These calculated values have been blurred a little, so none is exact.

Approximate r²SCAN+rVV10 with HSE06 band edges | a hexagonal InGaO$_{3}$(11$\bar{2}$0)/tetragonal CdSiAs$_{2}$(101) heterostructure | CBO (film − the substrate) | about -0.61 eV
The entry for Be migration by the vacancy mechanism in GaP (F-43m, zinc-blende, on Ga's site, paired with a vacancy of Ga, charge -4) (remark: The guest and the vacancy have formal charges of one sign, so they may repel, and be kept together only by the definition) records the approximate r²SCAN highest saddle-point energy for solute jumps as about 2.12 eV.
Approximate HSE06 pair binding energy for Fermi level at the conduction band minimum (positive if bound) for As on B's site next to As on B's site in cubic BAs (F-43m): about 0.64 eV.
Property: E(Si site, 3rd atomic layer of Si) − E(main interface site); system: S in place of Ge or Si at the interface of Ge on Si(110) (1.59×10¹⁴ per cm²); approximate r²SCAN value: 0.19 eV.
Note that the approximate r²SCAN ΔE (replacing N in GaN atomic layer 6, with respect to the main interface site) for Sb substituting for N at the AlN/GaN(0001) heterointerface (sheet concentration of 2.85×10¹⁴ atoms/cm²) is about 0.01 eV.
Within the approximate r²SCAN approximation, the band offset shift (In$_{0.5}$Ga$_{0.5}$As − InP) for a substitutional B impurity (Ga or In site) at the In$_{0.5}$Ga$_{0.5}$As/InP(001) interface (sheet concentration of 0.72×10¹⁴ atoms/cm²) takes the value 0.00 eV.
Entry for Ni migration by the vacancy mechanism in Cu (Fm-3m, fcc, on Cu's site, paired with a vacancy of Cu): approximate r²SCAN energy required to form a vacancy = 1.11 eV.
Approximate HSE06 + spin-orbit coupling predicts the ΔE$_{seg}$ (bulk reference) for Sn_Si at the a-Ti$_{0.50}$(Si,Ge)0.50/Si$_{0.5}$Ge$_{0.5}$ contact (sample 13, plane 5, site 1, neighbours: 3 Ge, 1 Si) to be 0.1 eV.
For HgCdSe (Hg content 37.5%)/CdSe, (001) orientation, at the in-plane lattice constant of CdSe, approximate HSE06 + spin-orbit coupling gives the CBO (second layer − the first layer) as about 0.56 eV.
The approximate HSE06 functional places the pair binding energy for neutral defects (positive if bound) for the C–vacancy complex (C$_{S}$–V$_{S}$) in 2H-tungsten disulphide (P6$_{3}$/mmc) at 1.1 eV.
What does approximate r²SCAN give for the highest saddle-point energy for solute jumps of diffusion of the C$_{N}$-V$_{N}$ complex in cubic ZrN (zirconium mononitride) (Fm$\bar{3}$m, rock-salt)? 4.86 eV.
For reference, the approximate r²SCAN+rVV10 with HSE06 band edges CBO (top layer − the bottom layer) for 1L-HfSSe/1L-Mo$_{0.75}$W$_{0.25}$Se$_{2}$ is about -0.68 eV.
With approximate PBE0, the pair binding energy for (C$_{O}$–Sr$_{Hf}$)[-4] formed from C$_{O}$[-2] + Sr$_{Hf}$[-2] (positive if bound) for the C–Sr complex (C$_{O}$–Sr$_{Hf}$) in monoclinic hafnia is about -1.27 eV.
The lowest energy found relative to the nearest-neighbour configuration for defects 3.74 Å apart in charge state -1 obtained with approximate r²SCAN for C on N's site next to Sc on Ga's site in wurtzite GaN (P63mc) is about -0.4 eV.
Approximate r²SCAN (Ansatz, on VASP's structure) predicts the ΔE$_{seg}$ (bulk reference) for Al for Si in plane 2 (site 3, with 1 Ti and 4 Si as neighbours) at a contact of amorphous Ti0.50Si0.50 on Si, sample 7 to be -1.0 eV.
We consider Hg0.25Mg0.75Te/MgTe on CdTe(001), for which the approximate HSE06 + spin-orbit coupling VBO (first layer − the second layer) is 0.39 eV.
In the approximate HSE06 description of the In–Ni complex (In$_{Si}$–Ni$_{i}$) in Si (silicon), the pair binding energy for neutral defects (positive if bound) is 0.4 eV.
